Surrogate-model predictions

crystal	space group	system	functional	complex binding energy with E_F at mid-gap [eV]
monoclinic HfO2	P21/c	Na on Hf's site next to Re on Hf's site	ML-estimated HSE06	1.4